Learned estimates of DFT results (not simulated directly).

ML-r²SCAN+rVV10 run on AcMgTl2Re6Ge9Cl5 [#2] finished: hole effective mass = 1.27 m_e
ML-r²SCAN run on intermetallic TaFe4Al [#216] finished: plasma energy ħω_p = 2.95 eV
ML-r²SCAN run on Ba3Fe4As6Os2 [R3m] finished: ρ(300 K) = 133 micro-ohm cm
ML-HSE06 run on Sr3Ag2Cd2P4 (strontium silver cadmium phosphide) [#164] finished: predicted bandgap = 0.76 eV
ML-PBEsol run on intermetallic ZrTa3Nb2(201) surface [#65] finished: electron work function = 4.37 eV
ML-r²SCAN+rVV10 run on Bi [#166], dilute Sr solute finished: E_sol relative to the pure solute element = -1.23 eV
ML-r²SCAN+rVV10 run on AgGa5Se8 (silver gallium selenide) [#111], (001) surface plane finished: valence band maximum below the vacuum level = 5.28 eV
ML-r²SCAN run on Sc2PN(20-21) surface [#194] finished: surface energy per unit area = 1.28 J m⁻²